# Properties predicted by machine learning for known or invented materials (not first-principles results)

ML-r²SCAN+rVV10 gives monoclinic Na₅InS₄ (#11) a predicted band gap of 2.58 eV. ML-r²SCAN predicts that tetragonal Zn₃CaS₄ (#121) has a static permittivity of 8.9. ML-r²SCAN predicts that the (-111) surface of C10H5FO3 (P-1) (from the bulk band edges) has an ionization energy of 5.98 eV. ML-r²SCAN predicts that orthorhombic Sr₂MgBiP (#36) has a predicted band gap of 1.14 eV. ML-r²SCAN predicts that CrMnNi2 (I41/acd) has an energy of formation of -0.11 eV/atom. ML-r²SCAN gives orthorhombic KGe₃As₃ (#62) a shear modulus of 15.8 GPa. ML-r²SCAN with HSE06 band edges gives F incorporated on the O sublattice in trigonal Ba₅Pt₂O₉ (#150) (at the defect's most favorable μ limit) (remark: further charges may be stable) a formation energy with Fermi level in mid gap of 1.46 eV. ML-r²SCAN gives Ca3P4O13 (C2/c) an energy of formation of -2.89 eV/atom. ML-r²SCAN+rVV10 predicts that a CaZn₂As₂ (0001)/KCuO₂ (010) stack, coincidence cell 3 (remark: this method failed a lab check) has a work of separation of 0.26 J/m². ML-r²SCAN and r²SCAN+rVV10 predicts that rhombohedral CaYAsSe (#160) has a static permittivity of 16.6. ML-r²SCAN gives tetragonal BaRa₃Sb₄O₁₀ (#141) a bulk modulus of 54 GPa. ML-r²SCAN+rVV10 with HSE06 band edges gives ZrSi (001) deposited on trigonal La₂O₃ (011̄1) (remark: this method failed a lab check) an electron barrier of 1.59 eV. ML-DFT-LDA gives orthorhombic Ba₄Pd₃Ag (#25) a predicted band gap of 0.00 eV. ML-r²SCAN+rVV10 predicts that tetragonal KInSe₂ (#140) has a hole mass of 1.02 m_e. ML-r²SCAN+rVV10 gives a-SiBON (31.6 at.% Si, 7.4 at.% B, 34.1 at.% O and 26.8 at.% N) (remark: a learned potential made the glass) a formation energy of -1.96 eV/atom. ML-GW (G₀W₀@r²SCAN) predicts that rhombohedral LiAgS (#166) has a predicted band gap of 2.13 eV.